## amorphous Se-Te-P-As (13 at.% Te, 7 at.% P and 6 at.% As, balance Se)
ML-r²SCAN with HSE06's shift results
remark: a learned potential made the glass; this method failed a lab check
estimated Tauc gap: 1.17 eV

## amorphous Ba-Y-Al-O (cation ratio Ba:Y:Al = 82:13:5)
ML-r²SCAN with HSE06's shift results
remark: a learned potential made the glass; this method failed a lab check
estimated Tauc gap: 3.75 eV

## amorphous As-P-Te (28 at.% P and 10 at.% Te, balance As)
ML-r²SCAN with HSE06's shift results
remark: a learned potential made the glass; this method failed a lab check
estimated Tauc gap: 0.67 eV

## non-crystalline Zr<sub>0.59</sub>Al<sub>0.2</sub>Y<sub>0.21</sub>O<sub>1.093</sub>N<sub>0.468</sub>
ML-r²SCAN with HSE06's shift results
remark: a learned potential made the glass; this method failed a lab check
estimated Tauc gap: 3.57 eV

## amorphous hafnium zirconium aluminum oxide (Hf0.43Zr0.3Al0.27O1.865)
ML-r²SCAN with HSE06's shift results
remark: a learned potential made the glass; this method failed a lab check
estimated Tauc gap: 5.37 eV

## amorphous S-Sb-Ge (37 at.% Sb and 22 at.% Ge, balance S)
ML-r²SCAN with HSE06's shift results
remark: a learned potential made the glass; this method failed a lab check
estimated Tauc gap: 0.64 eV

## amorphous tin gallium indium aluminum oxide (Sn0.43Ga0.22In0.19Al0.16O1.715)
ML-r²SCAN with HSE06's shift results
remark: a learned potential made the glass; this method failed a lab check
estimated Tauc gap: 2.62 eV

## amorphous HfMgON (34.5 at.% Hf, 5.6 at.% Mg, 30.6 at.% O and 29.4 at.% N)
ML-r²SCAN with HSE06's shift results
remark: a learned potential made the glass; this method failed a lab check
estimated Tauc gap: 3.28 eV

## amorphous P34Si33Mg22Hf11 oxynitride with 48% N
ML-r²SCAN with HSE06's shift results
remark: a learned potential made the glass; this method failed a lab check
estimated Tauc gap: 4.50 eV

## amorphous Si70Al20Y10 oxynitride with 54% N
ML-r²SCAN with HSE06's shift results
remark: a learned potential made the glass; this method failed a lab check
estimated Tauc gap: 4.78 eV

## amorphous tantalum silicon aluminum zirconium oxide (Ta0.42Si0.33Al0.19Zr0.06O2.115)
ML-r²SCAN with HSE06's shift results
remark: a learned potential made the glass; this method failed a lab check
estimated Tauc gap: 5.03 eV

## amorphous silicon zirconium lithium oxide (Si0.6Zr0.22Li0.18O1.73)
ML-r²SCAN with HSE06's shift results
remark: a learned potential made the glass; this method failed a lab check
estimated Tauc gap: 5.91 eV

## amorphous Ge29Se44Te27
ML-r²SCAN with HSE06's shift results
remark: a learned potential made the glass; this method failed a lab check
estimated Tauc gap: 1.05 eV

## amorphous barium lanthanum oxide (Ba0.69La0.31O1.155)
ML-r²SCAN with HSE06's shift results
remark: a learned potential made the glass; this method failed a lab check
estimated Tauc gap: 3.85 eV

## amorphous Nb46N33Ta21 oxide
ML-r²SCAN with HSE06's shift results
remark: a learned potential made the glass; this method failed a lab check
estimated Tauc gap: 3.95 eV

## amorphous zirconium aluminum scandium oxide (Zr0.53Al0.36Sc0.11O1.765)
ML-r²SCAN with HSE06's shift results
remark: a learned potential made the glass; this method failed a lab check
estimated Tauc gap: 5.32 eV